Compound	Space group	Theory	Predicted band gap Eg [eV]
orthorhombic Mn2GeBr4	Ibam, No. 72	ML-hybrid DFT (HSE06)	3.03
monoclinic Na2CoV3O8	C2/m, No. 12	ML-hybrid DFT (HSE06)	2.04
monoclinic K8U3TiTe16Pb3Au2	P21, No. 4	ML-hybrid DFT (HSE06)	1.13
monoclinic Na4GaAl2Si3O12Cl	Cc, No. 9	ML-hybrid DFT (HSE06)	6.14
trigonal CsAg2Br3	P31m, No. 157	ML-hybrid DFT (HSE06)	3.07
rhombohedral Ga7Se10	R32, No. 155	ML-G0W0 with spin-orbit coupling	2.84
tetragonal SrNi2P2	I4/mmm, No. 139	ML-hybrid DFT (HSE06)	0.00
SnSe	P-421m	ML-DD-r2SCANH with spin-orbit coupling	0.83
trigonal Rb2Ra7Mo12O32	P3m1, No. 156	ML-hybrid DFT (HSE06)	1.71
TeThSe2	P3m1	ML-hybrid DFT (HSE06)	1.69
Ca5Bi4SO14	P-42c	ML-hybrid DFT (HSE06)	2.58
tetragonal Rb2KCu2Br7	I4/mmm, No. 139	ML-hybrid DFT (HSE06)	0.00